A fitted model's guesses.

tetragonal CaMg4Ge2 (space group P42/mnm, #136); ML-r²SCAN; reflectance (633 nm): 56 %
tetragonal Sr8Ca6Al12Pd5Rh11 (space group P-4m2, #115); ML-r²SCAN; reflectance (633 nm): 56 %
orthorhombic Zr6NbAs5 (space group Cmmm, #65); ML-r²SCAN; reflectance (633 nm): 54 %
monoclinic BaAu3In (space group Cm, #8); ML-r²SCAN; reflectance (633 nm): 63 %
orthorhombic Ti2CoCuGa4 (space group Amm2, #38); ML-r²SCAN; reflectance (633 nm): 53 %
orthorhombic La2RhMg4Ge3 (space group Cmme, #67); ML-r²SCAN; reflectance (633 nm): 51 %
tetragonal Mg4Zn5 (space group I4/mmm, #139); ML-r²SCAN; reflectance (633 nm): 86 %
Ca2Pt5C (space group I4/m); ML-r²SCAN; reflectance (633 nm): 55 %
Sc5TaNb2 (space group Cm); ML-r²SCAN; reflectance (633 nm): 56 %
triclinic La6Sc3Al22Zn2In3 (space group P-1, #2); ML-r²SCAN; reflectance (633 nm): 62 %
trigonal SrSmAu2Ga2 (space group P-3m1, #164); ML-r²SCAN; reflectance (633 nm): 59 %
orthorhombic PrPdSi2 (space group Cmcm, #63); ML-r²SCAN; reflectance (633 nm): 51 %
orthorhombic BaCaAg10 (space group Pmmm, #47); ML-r²SCAN; reflectance (633 nm): 77 %
orthorhombic PtTeSb (space group Pmn21, #31); ML-r²SCAN; reflectance (633 nm): 47 %
Sc2Zn7F7 (space group I422); ML-r²SCAN; reflectance (633 nm): 46 %
orthorhombic La2MgAl2Ag (space group Imm2, #44); ML-r²SCAN; reflectance (633 nm): 59 %
hexagonal Mg3Pd (space group P63cm, #185); ML-r²SCAN; reflectance (633 nm): 74 %
monoclinic Y6PtP2S3 (space group C2/m, #12); ML-r²SCAN; reflectance (633 nm): 27 %
tetragonal Zr4Ag3 (space group I4/mmm, #139); ML-r²SCAN; reflectance (633 nm): 57 %
CuV3Se6 (space group P63/mcm); ML-r²SCAN; reflectance (633 nm): 38 %
La4Mg3Al (space group P4/mmm); ML-r²SCAN; reflectance (633 nm): 59 %
monoclinic MnGaCu2BiPt (space group Cm, #8); ML-r²SCAN; reflectance (633 nm): 59 %
cubic ScPtAuAl (space group F-43m, #216); ML-r²SCAN; reflectance (633 nm): 72 %
Ba2Pt6GeIr (space group R-3m); ML-r²SCAN; reflectance (633 nm): 55 %
orthorhombic TiTa14Ru (space group Cmmm, #65); ML-r²SCAN; reflectance (633 nm): 56 %
tetragonal Zr2RuMo8 (space group P4/mmm, #123); ML-r²SCAN; reflectance (633 nm): 63 %
tetragonal NbTi7 (space group P4/mmm, #123); ML-r²SCAN; reflectance (633 nm): 56 %
trigonal Sr2Zr3Ga3Cu5Pd4Au (space group P3, #143); ML-r²SCAN; reflectance (633 nm): 53 %
tetragonal Ni3Cr2Au (space group P4/mmm, #123); ML-r²SCAN; reflectance (633 nm): 61 %
tetragonal Sn2Pd3Ga4Ge (space group P-4m2, #115); ML-r²SCAN; reflectance (633 nm): 69 %
tetragonal SrBa3Zn4 (space group P4/mmm, #123); ML-r²SCAN; reflectance (633 nm): 59 %
orthorhombic Ca3O (space group Immm, #71); ML-r²SCAN; reflectance (633 nm): 61 %